ML estimates for known or invented materials (not first-principles results).

Calculations on triclinic Mg2ZnSnSe3S (P1, triclinic) (calculated at 300 K) with ML-DFT (r2SCAN) yield a lattice thermal conductivity of 2.4 W/(m K).
Calculations on monoclinic Ba3Mn4Hg2As4 (C2/m, monoclinic) with ML-DFT (r2SCAN) yield a logarithmic volume derivative of the magnetic moment of 0.3.
With ML-r2SCAN+U, we obtain for monoclinic Nb2Ni9GeIr3O19 (Pm, monoclinic) an energy of the lowest non-ferromagnetic order relative to the ferromagnetic state of -46 meV per magnetic atom.
Calculations on Mg2Zn2Cu (Cmmm) with ML-DFT (r2SCAN) yield a solar energy absorption of an opaque layer of 18 %.
Calculations on orthorhombic K2SiP2 (Ibam, orthorhombic) with ML-r2SCAN+rVV10 yield an electron effective mass for density of states calculations of 1.8 m₀.
With ML-DFT (r2SCAN), we obtain for tetragonal LaZrGe2O8 (I-4m2, tetragonal) an interband part of Im ε(ω) at a photon energy of 1.5 eV of 0.7.
Calculations on Pt2La2O7 (Fd-3m) with ML-DFT (r2SCAN) yield a bandgap pressure coefficient αP of 13 meV/GPa.
Calculations on monoclinic La3Ag4Si2 (C2/m, monoclinic) with ML-DFT (r2SCAN) yield a maximum Drude plasma frequency of 2.8 eV.
Calculations on monoclinic Rb4MgSbAs (Cm, monoclinic) with ML-hybrid DFT (HSE06) yield a predicted band gap including spin-orbit coupling of 0.9 eV.
With ML-DFT (r2SCAN), we obtain for orthorhombic CaMgAu10 (Pmmm, orthorhombic) an interband part of Im ε(ω) at a photon energy of 1.5 eV of 13.
With ML-r2SCAN with HSE06 band edges, we obtain for V on Ti's site in Ca3Ti2O7 (Cmc21) (in the growth that favours it most) (remark: further charges may be stable) a charge-state 0 formation energy (EF at the VB maximum) of 0.0 eV.
With ML-r2SCAN+rVV10 shifted to the HSE06 gap, we obtain for monoclinic Al2HgGe9Pb3S16 (P21, monoclinic) a 589 nm absorption coefficient due to k-conserving transitions of 0 per μm.